README: all listed values are machine-learned estimates of what the stated method would give and should not be cited as calculations or measurements. Some random noise has been added.

This section concerns interstitial titanium where YNi (relaxed from COD 2106095) meets Si(001) (remark: an idealized interface), whose dopant segregation energy in surrogate r²SCAN is -2.2 eV.
Here the binding energy of the complex (positive = bound) for neutral pair from neutral constituents for a defect pair of sulfur at an interstitial site and an yttrium-for-germanium substitution (Sᵢ–Y_Ge) in zinc-blende SiGe (an ordered alloy) is given by surrogate HSE06 as about 2.8 eV.
The surrogate r2SCAN+rVV10 value of the relaxed work of separation (cost per unit area of detaching the film, with the impurity on the more favourable face) for the Al3Sc(111)/rutile-structured IrO2(110) interface with 1/2 ML of chlorine (remark: this method has passed no lab check, and failed one on pairs that react) is about 2.70 J/m2.
Going by surrogate r²SCAN, the segregation energy (final minus initial energy as the dopant leaves the semiconductor interior for the best interface site) for a single palladium interstitial at the Yb (fcc)/Si(111) interface (remark: an idealized interface) should be about -2.9 eV.
For a vacancy decorated with three Sn on adjacent substitutional sites in diamond-cubic Ge (Fd-3m) after capturing a single boron interstitial, the neutral-interstitial binding energy expected from surrogate HSE06 is 4.6 eV.
Surrogate r²SCAN | substitutional selenium located at the Si(110)/SrGe boundary (remark: an idealized interface) | best-site segregation energy | -3.3 eV
Estimated dopant segregation energy (best interface site relative to the semiconductor interior, negative if the interface is preferred) for the Zr2Si (relaxed from COD 2310931)/Ge(001) interface with an extra copper atom between lattice sites (remark: an idealized interface) (surrogate r²SCAN): -1.7 eV.
With exchange and correlation described by surrogate HSE06, the binding energy of the complex for neutral defects (energy released on pairing) for Na on Ti's site next to interstitial Sc in rutile TiO2 (P42/mnm) is about 5.5 eV.
Modelling Sn(100) deposited over chromium at an areal density of 2.3 nm^-2 on W-terminated tungsten carbide-structured WC(0001) (remark: not checked against measurements) with surrogate r²SCAN, one finds that the interfacial work of separation is 2.70 J/m2.
For the cumulative binding energy of a dopant-vacancy complex of composition Al2Te2V in elemental silicon (remark: all defects neutral), surrogate HSE06 yields 7.6 eV.
The short answer is that the surrogate HSE06 binding energy (positive if they attract) (between neutral defects) for interstitial aluminum next to gallium-site boron (Al$_{\mathrm{i}}$–B$_{\mathrm{Ga}}$) in monoclinic InGaZnO$_{4}$ (IGZO) (#10, ordered arrangement of the alloy atoms) is 1.9 eV.
Within the surrogate r²SCAN approximation, the interface segregation energy (referenced to the dopant inside the semiconductor, negative if the best interface site attracts it) for one palladium atom in an interstitial position located at the SiGe(110)/HfN boundary (remark: an idealized interface) takes the value about -1.55 eV.
When interstitial tungsten trapped by a vacancy with four Te on neighbouring lattice sites in Si-I is treated with surrogate HSE06, the interstitial trapping energy (energy before capture minus energy after, neutral charge states throughout) is about 0.5 eV.
Estimated best-site segregation energy for zinc at a site normally held by Si at the interface of YRh on Si(001) (remark: an idealized interface) (surrogate r²SCAN): about -2.11 eV.
